Machine-learning estimates, not calculations

4H-SiC (space group #186), vanadium substitutional on Si adjacent to a vanadium substitutional on Si | ML-predicted HSE06 (remark: shallow levels aren't counted) | E$_{c}$ − ε(+/0): 2.21 eV